Values estimated by a neural network for possibly hypothetical materials

Task: estimate the ML-r2SCAN+rVV10 result for R-3m Bi2Te2S(0001) on Pnma GdScO3(110) (remark: this method failed a lab check).
Answer: ideal work of separation (W_sep) 0.4 J m-2

Q: What does ML-r2SCAN+rVV10 give for B2 TmTl(111)/α-CaF2(111) (remark: this method failed a lab check)?
A: The ideal work of separation (W_sep) is 0.8 J m-2.

Q: What does ML-r2SCAN+rVV10 give for orthorhombic perovskite sodium magnesium fluoride (010)/cubic beryllium selenide (110) (remark: this method failed a lab check)?
A: The ideal work of separation (W_sep) is 0.7 J m-2.

Task: estimate the ML-r2SCAN+rVV10 result for tetragonal HgCdTe2(001) [zincblende (100)]/tetragonal silver aluminum selenide (101) (remark: this method failed a lab check).
Answer: ideal work of separation (W_sep) 0.4 J m-2

Q: What does ML-r2SCAN+rVV10 give for 3C-Ag(111)/rhombohedral ZnPtF6(01-12) (remark: this method failed a lab check)?
A: The ideal work of separation (W_sep) is 0.8 J m-2.

Task: estimate the ML-r2SCAN+rVV10 result for hexagonal beryllium oxide (0001)A/orthorhombic disilicon dinitride oxide (110) (remark: this method failed a lab check).
Answer: ideal work of separation (W_sep) 2.5 J m-2

Task: estimate the ML-r2SCAN+rVV10 result for rhombohedral germanium telluride (11-20)/hexagonal zinc oxide (0001)A (remark: this method failed a lab check).
Answer: ideal work of separation (W_sep) 1.3 J m-2

Q: What does ML-r2SCAN+rVV10 give for face-centered cubic palladium(111)/tetragonal Ir3Si(101) (remark: this method failed a lab check)?
A: The ideal work of separation (W_sep) is 4.4 J m-2.

Task: estimate the ML-r2SCAN+rVV10 result for Fm-3m Pt(110) on Pbcn MgNb2O6(110), fit 2 (remark: this method failed a lab check).
Answer: ideal work of separation (W_sep) 1.3 J m-2

Task: estimate the ML-r2SCAN+rVV10 result for C2/m Ga2O3(100) on F-43m CdTe(110) (remark: this method failed a lab check).
Answer: ideal work of separation (W_sep) 0.3 J m-2

Task: estimate the ML-r2SCAN+rVV10 result for Pbcn BiVO4(001) on Cm ScAl3N4(010) [wurtzite (11-20)] (remark: this method failed a lab check).
Answer: ideal work of separation (W_sep) 2.0 J m-2

Q: What does ML-r2SCAN+rVV10 give for orthorhombic Na2PtO2(001)/tetragonal InGaSb2(112) [zincblende (110)] (remark: this method failed a lab check)?
A: The ideal work of separation (W_sep) is 0.4 J m-2.

Task: estimate the ML-r2SCAN+rVV10 result for monoclinic zirconium tritelluride (001)/vacancy-ordered double perovskite cesium zirconium chloride (111) (remark: this method failed a lab check).
Answer: ideal work of separation (W_sep) 0.2 J m-2

Q: What does ML-r2SCAN+rVV10 give for hexagonal InGaO3(10-12)/cubic potassium hexafluorosilicate (111) (remark: this method failed a lab check)?
A: The ideal work of separation (W_sep) is 0.3 J m-2.

Task: estimate the ML-r2SCAN+rVV10 result for P-6m2 WN(10-10) on P63/mmc MoSe2(0001) (remark: this method failed a lab check).
Answer: ideal work of separation (W_sep) 0.4 J m-2

Q: What does ML-r2SCAN+rVV10 give for rhombohedral RbErS2(0001)/orthorhombic perovskite potassium niobate (010) (remark: this method failed a lab check)?
A: The ideal work of separation (W_sep) is 0.3 J m-2.

Q: What does ML-r2SCAN+rVV10 give for P-31m Ta2N(10-10) on Pm-3m BaSnO3(110) (remark: this method failed a lab check)?
A: The ideal work of separation (W_sep) is 3.3 J m-2.

Task: estimate the ML-r2SCAN+rVV10 result for tetragonal Hf3Te2(001)/rock-salt lead polonide (100) (remark: this method failed a lab check).
Answer: ideal work of separation (W_sep) 0.4 J m-2

Task: estimate the ML-r2SCAN+rVV10 result for hexagonal SrP(10-10)/orthorhombic barium indate (100) (remark: this method failed a lab check).
Answer: ideal work of separation (W_sep) 2.5 J m-2

Q: What does ML-r2SCAN+rVV10 give for cubic FeNi3(111)/orthorhombic Cu3AsS4(010) (remark: this method failed a lab check)?
A: The ideal work of separation (W_sep) is 2.2 J m-2.

Task: estimate the ML-r2SCAN+rVV10 result for rhombohedral copper aluminum oxide (01-12)/zircon-type NbBO4(110) (remark: this method failed a lab check).
Answer: ideal work of separation (W_sep) 0.9 J m-2

Q: What does ML-r2SCAN+rVV10 give for P-3m1 Ta2C(0001) on P-3m1 CaCd2P2(0001) (remark: this method failed a lab check)?
A: The ideal work of separation (W_sep) is 2.4 J m-2.

Task: estimate the ML-r2SCAN+rVV10 result for Fm-3m HfN(100) on Pmc21 ScAlN2(100) [wurtzite (11-20)] (remark: this method failed a lab check).
Answer: ideal work of separation (W_sep) 2.0 J m-2

Task: estimate the ML-r2SCAN+rVV10 result for cubic zinc sulfide (110)/rhombohedral nickel(II) sulfide (11-20) (remark: this method failed a lab check).
Answer: ideal work of separation (W_sep) 0.6 J m-2

Q: What does ML-r2SCAN+rVV10 give for hexagonal AuSn(10-10)/hexagonal aluminum nitride (11-20), fit 4 (remark: this method failed a lab check)?
A: The ideal work of separation (W_sep) is 1.0 J m-2.

Task: estimate the ML-r2SCAN+rVV10 result for cubic aluminum phosphide (110)/monoclinic lanthanum tantalate (100) (remark: this method failed a lab check).
Answer: ideal work of separation (W_sep) 1.3 J m-2

Task: estimate the ML-r2SCAN+rVV10 result for Fm-3m LiBr(100) on Fm-3m Cu(111), fit 2 (remark: this method failed a lab check).
Answer: ideal work of separation (W_sep) 0.6 J m-2

Task: estimate the ML-r2SCAN+rVV10 result for rutile-type iridium oxide (100)/tetragonal Mo3B2(110), fit 3 (remark: this method failed a lab check).
Answer: ideal work of separation (W_sep) 4.9 J m-2

Q: What does ML-r2SCAN+rVV10 give for Cu3Au-type NbIr3(100)/chalcopyrite silver indium telluride (110) (remark: this method failed a lab check)?
A: The ideal work of separation (W_sep) is 2.5 J m-2.

Task: estimate the ML-r2SCAN+rVV10 result for cubic cesium tellurium bromide (111)/cubic sodium sulfide (111) (remark: this method failed a lab check).
Answer: ideal work of separation (W_sep) 0.2 J m-2

Q: What does ML-r2SCAN+rVV10 give for rhombohedral SmSI(0001)/tetragonal lead titanate (100) (remark: this method failed a lab check)?
A: The ideal work of separation (W_sep) is 0.3 J m-2.

Q: What does ML-r2SCAN+rVV10 give for cubic lanthanum tristannide (110)/cubic hafnium dodecaboride (100) (remark: this method failed a lab check)?
A: The ideal work of separation (W_sep) is 2.0 J m-2.